Neural-network predictions for possibly hypothetical materials (not calculations):

1. LaMg9Pd2 [Imm2]: ML-DFT (r2SCAN) formation energy -0.30 eV per atom
2. MgIr6P4 [P-6m2, hexagonal]: ML-DFT (r2SCAN) formation energy -0.50 eV per atom
3. BaSr2Ti6N6 [Immm, orthorhombic]: ML-r2SCAN+rVV10 formation energy -1.43 eV per atom
4. NiNb2Sb [Ama2, orthorhombic]: ML-DFT (r2SCAN) formation energy -0.27 eV per atom
5. SrMg2BeO4 [I-42m, tetragonal]: ML-DFT (r2SCAN) formation energy -2.86 eV per atom
6. Sc2Ni9B [P6/mmm, hexagonal]: ML-DFT (r2SCAN) formation energy -0.35 eV per atom
7. NaZn2Ge2 [P6_3/mmc, hexagonal]: ML-DFT (r2SCAN) formation energy -0.06 eV per atom
8. LaAl3ZnAg4Bi [I4/mmm, tetragonal]: ML-DFT (r2SCAN) formation energy -0.24 eV per atom
9. AcNpN3 [R-3c, rhombohedral]: ML-DFT (r2SCAN) formation energy -1.51 eV per atom
10. Sr12La3Er2Te16S [P4mm, tetragonal]: ML-DFT (r2SCAN) formation energy -1.96 eV per atom
11. Gd4LuSc3S12 [P-1]: ML-DFT (r2SCAN) formation energy -2.30 eV per atom
12. LaLuO2 [R-3m]: ML-r2SCAN+rVV10 formation energy -3.19 eV per atom
13. Ta3W5 [P6/mmm]: ML-DFT (r2SCAN) formation energy -0.04 eV per atom
14. BaMg2WTe6 [P2_1/m, monoclinic]: ML-DFT (r2SCAN) formation energy -0.77 eV per atom
15. Rb3LaF6 [C2/m, monoclinic]: ML-DFT (r2SCAN) formation energy -3.52 eV per atom
16. Y2Ta2SeS2 [P6_3/mmc, hexagonal]: ML-DFT (r2SCAN) formation energy -1.48 eV per atom